ScAl3(110) (Pm-3m)/CuBr(110) (F-43m) by ML-r2SCAN+rVV10 with HSE06 band edges (remark: this method failed a lab check) -> ΦBn 0.99 eV
Y2MnPt3Al4 [P-4m2] by ML-r²SCAN -> G-modulus 33.3 GPa
trigonal RbGaSiO4 [P31c] by ML-HSE06 -> predicted band gap 5.82 eV
orthorhombic AlSi34As19 [P2221] by ML-r²SCAN -> high-frequency dielectric constant ε∞ (r2SCAN) 11.2